Surrogate-model predictions

Calculations on Cu substituting for Sn paired with substitutional Zn on the Sn site at nearest-neighbour distance in rutile SnO2 with ML-HSE06 yield a charge-conserving binding energy for Cu_Sn(-1) + Zn_Sn(0) → Cu_Sn–Zn_Sn(-1) of 1.29 eV.
Calculations on the nearest-neighbour configuration of one Fe atom in an interstitial position and substitutional Pd on the Si site in diamond cubic Si (Fd-3m) with surrogate HSE06 yield an energy lowering upon pairing, Pd_Si(-1) + Fe_i(0) → Pd_Si–Fe_i(-1) of 0.88 eV.
With ML-estimated HSE06, we obtain for Ga on the Zr sublattice as a nearest neighbour of one C atom in place of a host Zr atom in monoclinic ZrO2 (P21/c) a binding energy of the pair in charge state -1 of 0.67 eV.
Calculations on a complex of Cd at a Ga site and a La atom occupying a Ga site in α-GaN with surrogate HSE06 yield a complex binding energy, Cd_Ga(0) + La_Ga(+1) → Cd_Ga–La_Ga(+1) of 0.25 eV.
Calculations on a complex of a P substitutional on C and an interstitial vanadium atom in 4H-SiC with ML-estimated HSE06 yield a complex binding energy for P_C⁺¹ + vanadium_i⁻¹ ⇌ (P_C-vanadium_i)⁰ (energy released on pairing) of 0.8 eV.
With surrogate HSE06, we obtain for Si substituting for Ca beside substitutional Se on the F sublattice in CaF2 (Fm-3m) a pair binding energy (Se_F(+1) + Si_Ca(+2) → Se_F–Si_Ca(+3)) of 0.75 eV.
Calculations on a single Zn atom replacing Si directly beside a single Ge atom replacing Hf in HfSiO4 (I41/amd) with ML-predicted HSE06 yield a binding energy with pair and constituents neutral of 0.73 eV.
With ML-estimated HSE06, we obtain for substitutional N on the O sublattice paired with an extra, interstitial Fe atom in α-quartz SiO2 a binding energy, neutral complex from neutral partners of 2.68 eV.
Calculations on a Li_Al substitution next to yttrium on the aluminum site in α-Al2O3 with estimated HSE06 yield a binding energy (positive if they attract) (Li_Al(-1) + Y_Al(0) → Li_Al–Y_Al(-1)) of 0.53 eV.
With ML-HSE06, we obtain for a single Sr atom replacing Ga and C occupying one O site on neighbouring sites in β-Ga2O3 (C2/m) a binding energy (positive if they attract) (C_O(0) + Sr_Ga(-1) → C_O–Sr_Ga(-1)) of -0.59 eV.
With ML-estimated HSE06, we obtain for an interstitial H atom in the first coordination shell of the K interstitial in polar orthorhombic HfO2 a binding energy (positive if they attract) (H_i(+1) + K_i(+1) → H_i–K_i(+2)) of -0.05 eV.
With ML-estimated HSE06, we obtain for the nearest-neighbour pair of Mn on the Zn sublattice and O at a site normally held by S in cubic ZnS a binding energy (positive if they attract) (Mn_Zn(+1) + O_S(0) → Mn_Zn–O_S(+1)) of 0.27 eV.
Calculations on the Si_B-Zn_B pair in cubic BN with estimated HSE06 yield a charge-neutral pair binding energy of 5.59 eV.
With ML-HSE06, we obtain for Ga on Ge's site next to O on Ge's site in Ge-I a binding energy (positive if they attract) (Fermi level at the valence band's top) of 1.22 eV.
With ML-estimated HSE06, we obtain for a single C atom replacing N and the Li_i defect side by side in β-Si3N4 (P63/m) a binding energy (positive if they attract) (C_N(0) + Li_i(+1) → C_N–Li_i(+1)) of 0.07 eV.
Calculations on the nearest-neighbour configuration of one Sc atom in place of a host In atom and Mn occupying one Ga site in InGaZnO4 (P2/m) (an ordered alloy) with ML-predicted HSE06 yield a binding energy for E_F pinned at mid-gap of 0.07 eV.
Calculations on Se on S's site next to interstitial O in bulk 2H-MoS2 with ML-HSE06 yield a neutral-state association energy of -0.07 eV.
With estimated HSE06, we obtain for Be replacing an Al atom next to a Ni atom at an interstitial site in wurtzite AlN a binding energy for Be_Al(-1) + Ni_i(+2) → Be_Al–Ni_i(+1) of 2.18 eV.
Calculations on a H_i interstitial beside substitutional Sr on the Ti sublattice in rutile TiO2 (P42/mnm) with surrogate HSE06 yield a binding energy of the -2 complex of 0.04 eV.
Calculations on a vacancy left by a missing N atom in the first coordination shell of Cr at an interstitial site in Si2N2O (Cmc21) with ML-HSE06 yield a complex binding energy for total charge 0 of 3.53 eV.
Calculations on Ti occupying one Hf site with the C_Zr substitutional defect as its nearest neighbour in Hf0.5Zr0.5O2 in hafnia's polar orthorhombic form, with Hf and Zr in alternate (001) planes with ML-predicted HSE06 yield a complex binding energy, C_Zr(0) + Ti_Hf(-1) → C_Zr–Ti_Hf(-1) of 0.42 eV.
With ML-HSE06, we obtain for a complex of Ca on the Mg sublattice and one Sc atom in place of a host Mg atom at nearest-neighbour separation in rock-salt MgO an energy lowering upon pairing, Ca_Mg(0) + Sc_Mg(0) + e⁻ → Ca_Mg–Sc_Mg(-1) of 0.13 eV.
Calculations on a nearest-neighbor pair of hafnium at a zinc site and an Ag_Zn substitution in wurtzite ZnO (P63mc) with ML-predicted HSE06 yield a binding energy (attraction positive) for Ag_Zn(0) + Hf_Zn(+2) → Ag_Zn–Hf_Zn(+2) of 0.25 eV.
Calculations on Li substituting for In and an interstitial Cl atom side by side in bixbyite In2O3 with ML-predicted HSE06 yield a neutral complex dissociation energy of 3.1 eV.
With ML-estimated HSE06, we obtain for the F_S-O_S complex in tungstenite (WS2) (P63/mmc) a binding energy (positive if they attract) (F_S(0) + O_S(0) → F_S–O_S(0)) of 0.33 eV.
With estimated HSE06, we obtain for Al occupying one Cu site as a nearest neighbour of an interstitial Ni atom in Cu2O (Pn-3m) a binding energy for Al_Cu(+1) + Ni_i(0) → Al_Cu–Ni_i(+1) of 0.08 eV.
Calculations on an iron atom occupying a boron site next to a Si_B substitution in cubic BAs with ML-predicted HSE06 yield a stabilization energy of the pair in Fe_B(-1) + Si_B(+1) → Fe_B–Si_B(0) of 0.48 eV.
With ML-predicted HSE06, we obtain for a nearest-neighbor pair of the oxygen vacancy and rhenium on the cerium site in ceria (CeO2) (Fm-3m) a neutral-state association energy of 0.72 eV.
With estimated HSE06, we obtain for N on O's site next to Si on La's site in hexagonal La2O3 a binding energy (positive if they attract) (N_O(-1) + Si_La(+1) → N_O–Si_La(0)) of 0.58 eV.